Estimated by a model fitted to DFT

We ran ML-HSE06 on arsenic on the oxygen site paired with selenium substituting for oxygen in polar orthorhombic HfO2 (remark: shallow levels aren't counted) and found that its +5/+3 charge-state transition energy above the VBM is 1.69 eV.

We ran ML-predicted HSE06 on C on O's site next to In on Zr's site in monoclinic ZrO2 (remark: shallow levels aren't counted) and found that its thermodynamic 0/-3 level above the valence band is 3.24 eV.